BaₓSr₁₋ₓTiO₃ (x = 0.5)/BaₓPb₁₋ₓTiO₃ (x = 0.5), coherently strained to (001)-oriented Y₀.₅Bi₀.₅ScO₃ by an ML model of a dielectric-dependent hybrid with spin–orbit coupling (remark: this method failed a lab check) => hole barrier from Ba₀.₅Sr₀.₅TiO₃ into Ba₀.₅Pb₀.₅TiO₃ -0.6 eV
BaPbTi2O6 (P63mc) by ML-r²SCAN => formation energy -3.0 eV per atom
orthorhombic CuAl₅TeS₇ (#58), (100) facet, from the bulk band edges by ML-r2SCAN+rVV10 => ionisation energy 5.7 eV
orthorhombic YHf₃ScGe₄ (#62) by ML-r²SCAN => formation energy -0.9 eV per atom